Estimates, from a fitted model

Bear in mind that Hg₀.₁₈₆₈Ca₀.₇₄₇₂Ba₂CuO₄.₁₁ has an ML-estimated static permittivity of 15.2.
Bear in mind that NdIO has an ML-estimated static permittivity of 11.3.
Bear in mind that KP₁.₂Nb₀.₀₀₁O₂.₇₉₉ has an ML-estimated static permittivity of 6.0.
Bear in mind that Ca₂CdWO₆ has an ML-estimated static permittivity of 28.5.
Bear in mind that ErPt2O5 [Pbam] has an ML-estimated static permittivity of 12.9.
Bear in mind that Zn3AsI9 has an ML-estimated static permittivity of 6.7.
Bear in mind that LaScSe₃ [Pnma, no. 62] has an ML-estimated static permittivity of 23.1.